# Values estimated by a neural network for known or invented materials

ML-r2SCAN run on Sr2TiSiO6 (P21) finished: valence-band hole effective mass = 3.0 m₀